Surrogate-model predictions

Q: What does ML-r2SCAN+rVV10 give for rhombohedral Y₂C (0001)/orthorhombic CaSO₄ (100) (remark: this method failed a lab check: work of separation)?
A: The work of separation is 0.83 J/m².

Task: estimate the ML-r2SCAN+rVV10 result for Fm-3m Ni(110) on P63/mmc Cr2AlC(0001).
Answer: work of separation 5.3 J/m²

Task: estimate the ML-r2SCAN+rVV10 result for P213 PdGa(111) on Fm-3m Pd(111).
Answer: work of separation 3.35 J/m²

Q: What does ML-r2SCAN+rVV10 give for Co (0001)/corundum-structured In₂O₃ (0001) (remark: this method failed a lab check: a work of adhesion's change between two substrates)?
A: The work of separation is 1.34 J/m².

Q: What does ML-r2SCAN+rVV10 give for hexagonal V₂AlC (0001)/tetragonal Ni₃P (110)?
A: The work of separation is 4.4 J/m².

Q: What does ML-r2SCAN+rVV10 give for Mg (0001)/CaO (001) (remark: this method failed a lab check: a work of adhesion's change between two substrates)?
A: The work of separation is 0.47 J/m².

Q: What does ML-r2SCAN+rVV10 give for face-centered cubic Al (111)/cubic BaS (100) (remark: this method failed a lab check: work of separation)?
A: The work of separation is 0.63 J/m².

Task: estimate the ML-r2SCAN+rVV10 result for orthorhombic GeSe (100)/low-BaSi₂O₅ (100).
Answer: work of separation 0.38 J/m²

Q: What does ML-r2SCAN+rVV10 give for Ir(111) on TaSi2(0001) (C40 structure) (remark: this method has passed no lab check, and failed one on pairs that react)?
A: The work of separation is 4.99 J/m².

Q: What does ML-r2SCAN+rVV10 give for bct In (110)/FeSi-type PdGa (110)?
A: The work of separation is 2.29 J/m².

Task: estimate the ML-r2SCAN+rVV10 result for anti-ThCr2Si2-type La₂BiO₂ (101)/tetragonal NbP (101).
Answer: work of separation 1.73 J/m²

Task: estimate the ML-r2SCAN+rVV10 result for Fm-3m Cu(111) on P312 SrGeTeO6(0001) (remark: this method failed a lab check: work of separation).
Answer: work of separation 0.43 J/m²

Task: estimate the ML-r2SCAN+rVV10 result for trigonal CaZn₂As₂ (101̄1)/trigonal SrMg₂Sb₂ (0001).
Answer: work of separation 0.8 J/m²

Task: estimate the ML-r2SCAN+rVV10 result for cubic TmAu (110)/hexagonal HfB₂ (101̄1).
Answer: work of separation 2.83 J/m²

Task: estimate the ML-r2SCAN+rVV10 result for B1 MgO (100)/cubic PbTe (100).
Answer: work of separation 0.38 J/m²

Q: What does ML-r2SCAN+rVV10 give for Pt₃Sn (111)/anatase-structured TiO₂ (101) (remark: this method failed a lab check: a work of adhesion's change between two substrates)?
A: The work of separation is 0.74 J/m².

Task: estimate the ML-r2SCAN+rVV10 result for CoAl (110)/Nb₂C (011̄1) (remark: this method has passed no lab check, and failed one on pairs that react).
Answer: work of separation 3.55 J/m²

Q: What does ML-r2SCAN+rVV10 give for hexagonal Co (101̄0)/tetragonal Mo₅Ge₃ (110)?
A: The work of separation is 4.04 J/m².

Task: estimate the ML-r2SCAN+rVV10 result for cubic LiZn (110)/hexagonal NbB₂ (101̄1).
Answer: work of separation 2.36 J/m²

Q: What does ML-r2SCAN+rVV10 give for Fm-3m Co2FeSi(111) on P-3m1 Sm2O2S(0001) (remark: this method failed a lab check: work of separation)?
A: The work of separation is 2.62 J/m².

Task: estimate the ML-r2SCAN+rVV10 result for ferroelectric orthorhombic HfO₂ (100)/cubic TlBr (100).
Answer: work of separation 0.24 J/m²

Task: estimate the ML-r2SCAN+rVV10 result for P63/mmc Cr2AlC(0001) on I4/mmm La2BiO2(101).
Answer: work of separation 2.21 J/m²

Q: What does ML-r2SCAN+rVV10 give for fcc Cu (111)/cubic Laves phase NdMg₂ (100)?
A: The work of separation is 2.32 J/m².

Task: estimate the ML-r2SCAN+rVV10 result for P4/nmm ZrSiSe(001) on Pm-3n V3Sb(111).
Answer: work of separation 1.57 J/m²